Estimated by a model fitted to DFT

We ran estimated HSE06 on Ca on the In site paired with S in place of one O atom in crystalline InGaZnO4, with Ga and Zn ordered in rows and found that its binding energy associated with Ca_In(-1) + S_O(0) → Ca_In–S_O(-1) is -0.05 eV.